crystal, symmetry, method, estimated band gap [eV]
Cu9 In2 La1, "R-3m, #166", ML-r2SCAN, 0.0
As4 Sn1 Te7, "P-3m1, #164", ML-r2SCAN, 0.3